Estimates for ideal, clean interfaces

At the estimated r2SCAN+rVV10 level, zirconium diboride (0001) [P6/mmm] on top of PdCoO2(01-12) [R-3m] shows a work of separation W_sep of 4.35 J/m^2.
According to estimated r2SCAN+rVV10, PdGa(100) [P2_13] on top of diiron boride (001) [I4/mcm] has a work of separation W_sep of 3.33 J/m^2.
According to estimated r2SCAN+rVV10, zirconium trialuminide (001) [I4/mmm] on top of FeCo(110) [Pm-3m] has a work of separation W_sep of 3.9 J/m^2.
At the estimated r2SCAN+rVV10 level, lead iodide (0001) [P6_3mc] [4H polytype] on top of Bi2GeO5(100) [Cmc2_1] shows a work of separation W_sep of 0.21 J/m^2.
According to estimated r2SCAN+rVV10, nickel monosilicide (001) [Pnma] on top of strontium peroxide (001) [I4/mmm] (remark: this method failed a lab check: work of separation) has a work of separation W_sep of 2.45 J/m^2.
At the estimated r2SCAN+rVV10 level, ZrRu(111) [Pm-3m] on top of CaGa2As2(10-14) [R-3m] (remark: this method failed a lab check: work of separation) shows a work of separation W_sep of 2.58 J/m^2.
At the estimated r2SCAN+rVV10 level, TiRu(111) [Pm-3m] on top of NdGa2(0001) [P6/mmm] shows a work of separation W_sep of 4.33 J/m^2.
According to estimated r2SCAN+rVV10, SrSi6N8(010) [Imm2] on top of potassium tetrafluoroaluminate (001) [P4/mbm] has a work of separation W_sep of 0.19 J/m^2.
According to estimated r2SCAN+rVV10, pentatungsten trisilicide (101) [I4/mcm] on top of cobalt aluminide (110) [Pm-3m] has a work of separation W_sep of 3.99 J/m^2.
At the estimated r2SCAN+rVV10 level, Fm-3m Rb2PtCl6(100) on Immm Na2PtO2(010) shows a work of separation W_sep of 0.78 J/m^2.
According to estimated r2SCAN+rVV10, arsenic(0001) [R-3m] on top of indium(001) [I4/mmm] has a work of separation W_sep of 0.52 J/m^2.
According to estimated r2SCAN+rVV10, TcP3(100) [Pnma] on top of K3OI(100) [Pm-3m] has a work of separation W_sep of 0.74 J/m^2.